Predictions of a model fitted to DFT.

Calculations on RbHoO2(0001) (R-3m) on a Si3N4(10-10) (P31c) substrate with ML-r2SCAN+rVV10 (remark: this method failed a lab check) yield a work of separation of 1.14 J/m².

Calculations on Pm-3m YZn(110) on Fd-3m ZnGa2O4(111), fit 2 with ML-r2SCAN+rVV10 (remark: this method failed a lab check) yield a work of separation of 3.26 J/m².

Calculations on Pm-3n Nb3Ge(100) on Fm-3m SnTe(100) with ML-r2SCAN+rVV10 (remark: this method failed a lab check) yield a work of separation of 2.23 J/m².

Calculations on GaSb(110) (F-43m) on a NbN(100) (Fm-3m) substrate with ML-r2SCAN+rVV10 (remark: this method failed a lab check) yield a work of separation of 0.97 J/m².